formula, space group, system, functional, remark, charge-state transition level (+/0) under the CBM [eV]
CuGaSe2 (copper gallium diselenide), "I-42d, tetragonal", point defect Se_i, ML-HSE, further charges may be stable, 1.18
BaMgO2, "Cmcm, orthorhombic", point defect Li_Mg, ML-HSE, further charges may be stable, 4.33
BaSnO3, Pm-3m, interstitial H, ML-DD-RSH-CAM, further charges may be stable, 0.26
Tb3ONSe2, C2/m, Cl on O's site, ML-DD-RSH-CAM, further charges may be stable; 4f levels left out, 0.10
KAsF6 (potassium hexafluoroarsenate), "R-3m, rhombohedral", point defect S_F, ML-HSE, further charges may be stable, 4.72
AcVO4, "Cmcm, orthorhombic", point defect I_O, ML-r²SCAN with HSE06 band edges, further charges may be stable, 1.83
BaAgScS3, P21/m, Sc on Ba's site, ML-r²SCAN+rVV10 with HSE06 band edges, further charges may be stable, 0.09
CsH, Fm-3m, interstitial Cs, ML-HSE, further charges may be stable, 0.00
Sc2GeSe4, "Fd-3m, cubic", point defect Ge_Se, ML-r²SCAN+rVV10 with HSE06 band edges, further charges may be stable, 0.99
Hf2N2S, Immm, Cl on S's site, ML-r²SCAN with HSE06 band edges, further charges may be stable, 0.44
AgC3N2H6S, P-1, Se on N's site, ML-HSE, further charges may be stable, 2.07
K6Na3InSb4, P-31m, N on Sb's site, ML-HSE, further charges may be stable, 0.80